| Crystal | Theory | Free energy of segregation to grain boundaries [eV] |
|---|---|---|
| Ru(Se) alloy at 850 K | ML-r2SCAN | -1.19 |
| Cu(Te) alloy at 700 K | ML-r2SCAN | -0.93 |